Calculated results with some random noise added

Formula, Symmetry, System, Method, "Pairing energy (energy cost of separating the pair) for n-type limit, EF = Ec [eV]"
monoclinic hafnium(IV) oxide, "P21/c, no. 14", (H_i + Ba_Hf) complex, approximate HSE06, 0.36